Q: What does ML-r2SCAN+rVV10 with HSE06 band edges give for CaB2O4(001) [Pbcn] on Si3Ge(110) [P-4m2] [diamond structure (100)]?
A: The ΔEv (CaB2O4 relative to Si3Ge) is -4.27 eV.